Surrogate-model predictions

Within surrogate HSE06, one F atom in an interstitial position adjacent to Nb at a site normally held by Si in α-quartz SiO2 (remark: shallow levels aren't counted) is found to have a position of the +1/0 level above the VBM of 0.6 eV.